* La3NaO6 in P2/m: ML-DFT-r2SCAN average energy of the polar longitudinal-optic modes 53.6 meV
* Li2O2S in Pmmn: ML-DFT-r2SCAN average energy of the polar longitudinal-optic modes 62.4 meV
* AlSiP3 in Pnma: ML-DFT-r2SCAN average energy of the polar longitudinal-optic modes 42.0 meV
* HfP2Se7 in P-43m: ML-r2SCAN+rVV10 and r2SCAN average energy of the polar longitudinal-optic modes 26.5 meV
* Bi2Te2O9 in Cc: ML-DFT-r2SCAN average energy of the polar longitudinal-optic modes 51.0 meV
* SrSeS2 in P-42_1m: ML-r2SCAN+rVV10 and r2SCAN average energy of the polar longitudinal-optic modes 24.0 meV
* MgBeTe2 in P3: ML-r2SCAN+rVV10 and r2SCAN average energy of the polar longitudinal-optic modes 43.4 meV
* Ba3Nb4O13 in C2/c: ML-DFT-r2SCAN average energy of the polar longitudinal-optic modes 54.9 meV
* Ca2CdSb2 in Cmc2_1: ML-r2SCAN+rVV10 and r2SCAN average energy of the polar longitudinal-optic modes 21.3 meV
* LiMn4Cd2IO11 in P-4: ML-DFT-r2SCAN average energy of the polar longitudinal-optic modes 55.3 meV
* Ra3V4O13 in C2/c: ML-DFT-r2SCAN average energy of the polar longitudinal-optic modes 34.0 meV
* Cs2AgVO4 in P2_1/m: ML-DFT-r2SCAN average energy of the polar longitudinal-optic modes 26.1 meV